Surrogate-model predictions

surrogate r2SCAN predicts that Re in interstitial configuration in the 0 charge state in HfO2 (Pca21) (polar orthorhombic) has a hopping barrier for long-range diffusion of 2.27 eV.

ML-estimated HSE06 gives F substituting for Si next to Se in place of one C atom in 4H-SiC an energy gain upon F_Si(-1) + Se_C(+1) → F_Si–Se_C(0) of 3.88 eV.